Surrogate-model predictions

fcc Pd (111) on a cubic LiZn (111) substrate
functional: ML-estimated r²SCAN+rVV10
interface separation energy: 3.1 J/m2

trigonal Zr5Te6 (11-20) on a bcc Nb (110) substrate
functional: ML-estimated r²SCAN+rVV10
interface separation energy: 2.66 J/m2